Surrogate-model predictions

We ran estimated r²SCAN+rVV10 on the Pm-3m LiTl(110)/P2₁/c As₂S₃(010) interface (remark: this method failed a lab check: work of separation) and found that its interface separation energy is 0.7 J m-2.